Surrogate-model predictions

I4/m Ta4N5(100) on Pnma PdSi(101)
functional: ML-predicted r2SCAN+rVV10
work of separation W_sep: 2.2 J/m^2

Ti5Si4 (001) [P4_12_12]/PtAl (110) [P2_13]
functional: ML-predicted r2SCAN+rVV10
work of separation W_sep: 3.5 J/m^2